Q: What does ML-r²SCAN give for Rh4Cu24Zn3Sr2 (space group No. 187)?
A: The Drude plasma energy ħΩ_p is 3.82 eV.

Q: What does ML-r²SCAN give for AgPt on amorphous HfO2 with 2 O/nm² between them (remark: a learned potential made the glass; this method failed a lab check)?
A: The EWF is 5.26 eV.

Task: estimate the ML model of a dielectric-dependent hybrid + SOC result for the KNbO3/Ba0.5Pb0.5Hf0.25Ti0.75O3 heterojunction grown on AgTaO3(001) (remark: this method failed a lab check).
Answer: hole barrier from KNbO3 into Ba0.5Pb0.5Hf0.25Ti0.75O3 -0.77 eV

Q: What does ML-r2SCAN+rVV10 give for the MoB (112)/Al (111) interface (remark: this method failed a lab check)?
A: The ideal work of separation (W_sep) is 3.09 J/m2.

Task: estimate the ML-r2SCAN+rVV10 result for P63/mmc Ti2AlN(0001) on Pnnm FeP2(001), fit 2 (remark: this method failed a lab check).
Answer: separation work 5.04 J/m2

Task: estimate the ML-r²SCAN result for In2ZnBa4 (space group No. 139).
Answer: shear modulus 10.5 GPa

Q: What does ML-HSE06 give for Na3BTe3 (space group No. 182)?
A: The estimated band gap is 2.33 eV.

Q: What does ML-HSE06 give for In2Ca3N4 (space group No. 3)?
A: The electronic contribution to the dielectric constant is 5.96.

Q: What does ML-r2SCAN+U give for VFe3As2O12 (space group C2) (remark: without LO-TO splitting)?
A: The top zone-centre optical mode is 949 cm-1.

Task: estimate the ML-r2SCAN+rVV10 with HSE06 band edges result for interstitial Te in BeTe (space group No. 186) (in the growth environment that most promotes this defect) (remark: further charges may be stable).
Answer: ΔHf (EF = E_VBM + Eg/2) 4.28 eV

Q: What does ML-r2SCAN+rVV10 with HSE06 band edges give for monoclinic Nb6C5 (110)/hexagonal BN (0001) (remark: this method failed a lab check)?
A: The φBn is 1.73 eV.

Task: estimate the ML-r2SCAN+U result for V2Mg3O8 (space group No. 212) (remark: without LO-TO splitting).
Answer: top zone-centre optical mode 916 cm-1

Task: estimate the ML-r²SCAN result for a-Si0.74Al0.26O1.87 (remark: a learned potential made the glass).
Answer: estimated Eg including tail states 4.89 eV

Task: estimate the ML-HSE06 result for Sn7Te2As2Se3 (space group P-1).
Answer: estimated band gap 0.00 eV

Task: estimate the ML model of a dielectric-dependent hybrid + SOC result for PbTiO3/La0.5Y0.5ScO3 on PrScO3(001) (remark: this method failed a lab check).
Answer: electron barrier from PbTiO3 into La0.5Y0.5ScO3 2.82 eV

Q: What does ML-r2SCAN+U give for Cd2Al3CrO8 (space group R-3m)?
A: The conduction-band effective mass is 0.39 m_0.

Q: What does ML-r2SCAN with HSE06 band edges give for Si on Ga's site in Ga3AlN4 (space group P-43m) (remark: further charges may be stable)?
A: The charge-state transition level (+1/0) referenced to the VBM is 3.62 eV.

Task: estimate the ML-r2SCAN+rVV10 with HSE06 band edges result for rhombohedral Y6WO12 (01-12) grown on rhombohedral Ba3V2O8 (01-12).
Answer: hole barrier from Y6WO12 into Ba3V2O8 0.68 eV

Task: estimate the ML-r2SCAN+rVV10 result for MgLi2SiTeS3 (space group No. 8) (remark: without LO-TO splitting).
Answer: top zone-centre optical mode 496 cm-1

Q: What does ML-r2SCAN with HSE06 band edges give for an Y-for-Ca substitution in Ta2Bi2CaO9 (space group No. 36) (in the growth environment that most promotes this defect) (remark: further charges may be stable)?
A: The ΔHf (EF = E_VBM + Eg/2) is -0.68 eV.

Q: What does ML-HSE06 give for Gd2Ba6Te3O18 (space group No. 147) (remark: without LO-TO splitting)?
A: The top zone-centre optical mode is 785 cm-1.

Q: What does ML-r²SCAN give for amorphous Y86Al14 oxynitride with 44% N (remark: a learned potential made the glass)?
A: The low-frequency dielectric constant is 19.9.

Q: What does an ML model of the study of a defect (r2SCAN+rVV10, against HSE06's band edges) give for Na in an interstitial position in Mg3Y2P4 (space group No. 164) (remark: further charges may be stable)?
A: The energy of formation of the defect with the Fermi energy at the gap centre, in the growth limit that favours it is 0.25 eV.

Q: What does ML-HSE06 + SOC give for the GaAs0.9375Sb0.0625/GaAs0.1875P0.8125 heterojunction grown on GaAs(110) (remark: this method failed a lab check)?
A: The hole barrier from GaAs0.9375Sb0.0625 into GaAs0.1875P0.8125 is 0.37 eV.